## hexagonal Sc3B4O in P-6m2, no. 187
ML-r²SCAN results
plasma energy ħω_p: 3.8 eV

## tetragonal Nb5Cr4Ru in P4/mmm, no. 123
ML-r²SCAN results
plasma energy ħω_p: 5.1 eV

## Dy6Co2Al in Immm
ML-r²SCAN results
plasma energy ħω_p: 1.6 eV

## NbVZn4 in F-43m
ML-r²SCAN results
plasma energy ħω_p: 2.5 eV